Machine-learning estimates, not calculations

bcc Mo(110)/perovskite CaSnO3(010) interface by estimated r2SCAN+rVV10 (remark: this method failed a lab check: work of separation) → work of separation 3.21 J/m2
B20 PdGa(110)/Ruddlesden-Popper Ba2ZrS4(001) interface by estimated r2SCAN+rVV10 (remark: this method failed a lab check: work of separation) → work of separation 0.99 J/m2
fcc Au(111)/cubic Fe(100) interface by estimated r2SCAN+rVV10 → work of separation 3.06 J/m2
hexagonal Ti(0001)/tetragonal Sn(100) interface by estimated r2SCAN+rVV10 → work of separation 2.99 J/m2
tetragonal YSi2(001)/CsCl-type ThTe(111) interface by estimated r2SCAN+rVV10 → work of separation 2.15 J/m2
rhombohedral HgIn(10-14)/orthorhombic W2C(101) interface by estimated r2SCAN+rVV10 → work of separation 2.79 J/m2
sillenite Bi12GeO20(110)/orthorhombic YAlO3(100) interface by estimated r2SCAN+rVV10 → work of separation 1.38 J/m2
orthorhombic Ir2Si(100)/orthorhombic TiSi(110) interface by estimated r2SCAN+rVV10 → work of separation 4.92 J/m2
cubic Co2MnSi(211)/cubic CeO2(111) interface by estimated r2SCAN+rVV10 (remark: this method failed a lab check: work of separation) → work of separation 1.95 J/m2
tetragonal Hf3Ge(100)/tetragonal Ba4Sb2O(001) interface by estimated r2SCAN+rVV10 (remark: this method failed a lab check: work of separation) → work of separation 1.49 J/m2
P-3m1 Ge2Sb2Te5(0001) on P-3m1 SnS2(0001) by estimated r2SCAN+rVV10 → work of separation 0.25 J/m2
hexagonal MoTe2(0001)/tetragonal AcOCl(001) interface by estimated r2SCAN+rVV10 → work of separation 0.23 J/m2
trigonal Ti2O(10-10)/orthorhombic Sn2S3(001) interface by estimated r2SCAN+rVV10 (remark: this method failed a lab check: work of separation) → work of separation 3.64 J/m2
rhombohedral Bi2Te2Se(0001)/trigonal MgBr2(0001) interface by estimated r2SCAN+rVV10 → work of separation 0.17 J/m2
fcc Al(111)/orthorhombic Zr2Se(010) interface by estimated r2SCAN+rVV10 → work of separation 2.34 J/m2
cubic GaAs(111)B/trigonal SrMg2As2(0001) interface by estimated r2SCAN+rVV10 → work of separation 1.27 J/m2
rhombohedral MnTiO3(0001)/tetragonal CdZnTe2(100) [zincblende (110)] interface by estimated r2SCAN+rVV10 → work of separation 0.56 J/m2
rhombohedral Pt3Te4(0001)/orthorhombic Ag3Sn(100) interface by estimated r2SCAN+rVV10 → work of separation 0.85 J/m2
fcc Pd(110)/TiSi2(021) (Cmcm) interface by estimated r2SCAN+rVV10 → work of separation 4.65 J/m2
Pm-3m BaSnO3(110) on Fd-3m Ge(100) by estimated r2SCAN+rVV10 → work of separation 1.56 J/m2
orthorhombic Rb2S3(100)/zinc-blende ZnTe(110) interface by estimated r2SCAN+rVV10 → work of separation 0.57 J/m2
hexagonal Cd(10-11)/tetragonal CuAl2(101) interface by estimated r2SCAN+rVV10 → work of separation 1.68 J/m2
tetragonal Sn(100)/orthorhombic SrZnO2(100) interface by estimated r2SCAN+rVV10 (remark: this method failed a lab check: work of separation) → work of separation 0.75 J/m2
orthorhombic NiGe(101)/hexagonal LiPd(10-10) interface by estimated r2SCAN+rVV10 → work of separation 3.02 J/m2
orthorhombic Zr3AlN(010)/tetragonal Ni3P(101) interface by estimated r2SCAN+rVV10 → work of separation 4.48 J/m2
I-42d AgAlTe2(110) on I-42d CdSnAs2(110) by estimated r2SCAN+rVV10 → work of separation 1.05 J/m2
hcp Er(10-10)/tetragonal TaO2(110) interface by estimated r2SCAN+rVV10 → work of separation 3.35 J/m2
Cmcm Zr3AlN(001) on P4/mmm Sr2Nb5O9(001) by estimated r2SCAN+rVV10 → work of separation 2.19 J/m2
Fm-3m KF(100) on Pnma BaI2(001) by estimated r2SCAN+rVV10 → work of separation 0.3 J/m2
fcc Rh(110)/tetragonal TiAl3(001) interface by estimated r2SCAN+rVV10 → work of separation 5.28 J/m2
tetragonal WSi2(001)/orthorhombic Te2SO7(010) interface by estimated r2SCAN+rVV10 (remark: this method failed a lab check: work of separation) → work of separation 0.81 J/m2
Cu3Au-type PaIr3(100)/mullite-type Bi2Al4O9(001) interface by estimated r2SCAN+rVV10 (remark: this method failed a lab check: work of separation) → work of separation 1.93 J/m2